Estimated by a model fitted to DFT

Task: estimate the ML-estimated HSE result for O-site N neighboring Ga-site Na (N_O–Na_Ga) in beta-Ga2O3 in No. 12.
Answer: binding energy (n-type limit, E_F = E_c, positive if bound) -1.5 eV